Properties predicted by machine learning for materials that may not exist (not simulated directly):

tetragonal ScHS (space group P42mc); ML-r2SCAN and r2SCAN+rVV10; high-frequency dielectric constant ε∞ 9
Tl2GeCl4 (space group Pnma), (001) surface; ML-r2SCAN+rVV10; IP 6.0 eV
monoclinic Pb2GaV2O8(OH) (space group P21/m); ML-r2SCAN+U; compression modulus 78 GPa
crystalline V3Nb on amorphous ZrO2 with 7 O/nm² between them; ML-DFT (r2SCAN) (remark: a learned potential made the glass; this method failed a lab check); effective work function of the metal on the dielectric 3.8 eV
tetragonal CrRh4IrGa2 (space group P4/mmm), (110) face; ML-RPBE; ΔE_H (RPBE) -0.5 eV
monoclinic CrSeS4 (space group P2/m); ML-r2SCAN+rVV10; estimated bandgap 0.0 eV
ZrGe contact to diamond(111); ML-r2SCAN with HSE06 band edges (remark: this method failed a lab check); Schottky barrier Φn 4.0 eV
tetragonal ScHf4C5 (space group I4/m), (211) face; ML-DFT (r2SCAN); E_vac − EF 4.1 eV
tetragonal Nd2Hf3Bi2As (space group P42/n), (120) face; ML-DFT (r2SCAN); surface energy per unit area 1.1 J/m2
face-centered cubic Zn, silicon dissolved at low concentration; ML-DFT (r2SCAN); solution enthalpy referenced to the pure solute element 0.9 eV
orthorhombic Cs2CrSe3 (space group Cmcm); ML-r2SCAN+rVV10; formation energy per atom -1.1 eV/atom
In4Si3Ag20Sn (space group P4/mmm), (201) surface; ML-DFT (r2SCAN); surface energy per unit area 0.8 J/m2
tetragonal Rb3GeF7 (space group P4/mbm); ML-DFT (r2SCAN); effective mass (holes) 4 m_0
PdGa5 contact to GaP(001); ML-r2SCAN with HSE06 band edges (remark: this method failed a lab check); Schottky barrier Φn 1.3 eV
rhombohedral SrGa2N2 (space group R-3m); ML-DFT (r2SCAN); isotropic average of the lattice thermal conductivity tensor at 300 K without isotopic disorder (phonon Boltzmann equation, r2SCAN meta-GGA) 17 W/(m·K)
tetragonal Zr2MnRh (space group P4/mmm), (110) face; ML-DFT (r2SCAN); E_vac − EF 4.0 eV
Pm-3m RbCaF3(110) on Fm-3m SnF3(100); ML-r2SCAN+rVV10 with HSE06 band edges; valence band step from SnF3 to RbCaF3 -2.5 eV
tetragonal Ca2AgTe4 (space group P-4m2); ML-r2SCAN+rVV10; estimated bandgap 0.0 eV
a-B27N73 (at.%, 3.463 g/cm3); ML-r2SCAN+rVV10 (remark: a learned potential made the glass); energy of formation ΔEf -0.1 eV/atom
rhombohedral O2B5 (space group R-3m); ML-DFT (r2SCAN); estimated bandgap 1.9 eV
monoclinic CuAuSe3Te (space group P21/m); ML-DFT (r2SCAN); compression modulus 35 GPa
amorphous SiO2/HfO2 with an oxide layer of 75% Th and 25% Cs; ML-DFT (r2SCAN) (remark: a learned potential made the glass; this method failed a lab check; the HfO2 is largely crystalline); ΔVT -0.81 V
LaScO3(001) (orthorhombic perovskite structure) covered by RuAl(110); ML-r2SCAN+rVV10 (remark: this method failed a lab check); work of interfacial separation per unit area 1.7 J/m2
ZnF2(110) (rutile structure) covered by NiAl(110); ML-r2SCAN+rVV10 (remark: this method failed a lab check); work of interfacial separation per unit area 0.7 J/m2
amorphous Sb12Ga5As57Se26; an ML model of a learned potential; ρ_mass 4.8 g/cm³
a-Si26Te35S39 (at.%); ML-r2SCAN+rVV10 (remark: a learned potential made the glass); modulus of elasticity 14 GPa
tetragonal BeGeSb2 (space group I-42d), (110) face; ML-r2SCAN+rVV10; IP 4.9 eV
Ni(111)/ML MoSi2N4 junction; ML-r2SCAN+rVV10; energy per unit area to separate the interface into unrelaxed slabs 0.5 J/m2
Immm RbO(011) on Pmc21 AlInN2(010) [wurtzite (10-10)]; ML-r2SCAN+rVV10 with HSE06 band edges; valence band step from AlInN2 to RbO 0.9 eV
a-(Ta2O5)0.492(Ga2O3)0.203(PbO)0.305; ML-r2SCAN+rVV10 (remark: a learned potential made the glass); modulus of elasticity 70 GPa
monoclinic LiSrGdS3 (space group C2/m), (20-1) face, from the bulk band edges; ML-hybrid DFT (HSE06); IP 5.5 eV
KBiH2 (space group C2/c); ML-DFT (r2SCAN); electron effective mass m* 0.3 m_0